Estimated by a model fitted to DFT

When monoclinic HfSe3(001) on top of orthorhombic Sb2S3(100) is calculated with ML-estimated r²SCAN+rVV10, the work of separation is 0.2 J/m².

We ran ML-estimated r²SCAN+rVV10 on Co(0001) on CaSnO3(001) (orthorhombic perovskite structure) (remark: this method failed a lab check: a work of adhesion's change between two substrates) and found that its work of separation is 2.1 J/m².

When monoclinic TiO(001) on top of hexagonal Zn(0001) is calculated with ML-estimated r²SCAN+rVV10, the work of separation is 1.8 J/m².

When cubic ScPd3(100) on top of cubic BaSnO3(110) is calculated with ML-estimated r²SCAN+rVV10 (remark: this method failed a lab check: work of separation), the work of separation is 2.3 J/m².